# Approximate values from a learned model for known or invented materials (not calculations)

With ML-r²SCAN+U, we obtain for Sr₆GeRu₂O₁₂ in C2/m a plasma frequency of 1.36 eV.
With ML-r²SCAN, we obtain for Tl₃Si₆Sn₆Pd₂Pt₆ in P4/nmm a plasma frequency of 3.89 eV.
Calculations on Zr₂MoPRuAu in Cmc2₁ with ML-r²SCAN yield a plasma frequency of 2.58 eV.
Calculations on Ir₄Cu₄Ti in I4/mmm with ML-r²SCAN yield a plasma frequency of 4.04 eV.
With ML-r²SCAN+rVV10, we obtain for HfSc₂K₃Te₆ in C2/m a plasma frequency of 1.81 eV.
Calculations on Pd₂RhGa₂ in Immm with ML-r²SCAN yield a plasma frequency of 5.20 eV.
With ML-r²SCAN, we obtain for Pd₂₀La₃Si₆ in Fm3̄m a plasma frequency of 2.88 eV.
With ML-r²SCAN, we obtain for Y2ZnGa6Ge7 in P-3m1 a plasma frequency of 2.82 eV.
With ML-r²SCAN, we obtain for Cu₉GaZn₁₃La in P6̄m2 a plasma frequency of 4.78 eV.
With ML-r²SCAN+rVV10, we obtain for RuCo₅La₁₂ in C2/m a plasma frequency of 2.67 eV.
With ML-r²SCAN, we obtain for Yb₃Y₃Si₄Ag₆Pt₂ in P6̄2m a plasma frequency of 2.61 eV.
Calculations on ordered Ba₀.₅Ca₀.₅CuP in P3̄m1 with ML-r²SCAN yield a plasma frequency of 1.02 eV.
With ML-r²SCAN, we obtain for Ca2NiCu3As4 in P-4m2 a plasma frequency of 4.20 eV.
With ML-r²SCAN, we obtain for ScNiBN in P4/nmm a plasma frequency of 4.40 eV.
With ML-r²SCAN, we obtain for N₂Ni₄Zn₃ in C2/m a plasma frequency of 3.29 eV.
Calculations on Sr8CaMg9Zn5Ag in P3m1 with ML-r²SCAN yield a plasma frequency of 2.97 eV.